* Tm2RuSi6 [Pbam]: ML-r2SCAN meta-GGA lowest plasma frequency ω_p 1.7 eV